# Learned estimates of DFT results for known or invented materials (not first-principles results)

Calculations on Tl2SrCeS4 (P2/m) with ML-r2SCAN+rVV10 yield an electron band mass of 19.7 m_0. With ML-r2SCAN, we obtain for Ga₃TiLi₃O₈ (R3̄m, No. 166) an electron band mass of 2.09 m_0. Calculations on Ca2WO5 (P21/c) with ML-r2SCAN+rVV10 yield an electron band mass of 2.23 m_0. With ML-r2SCAN+rVV10, we obtain for AuRb₄HI₂ (P2/m, No. 10) an electron band mass of 0.67 m_0.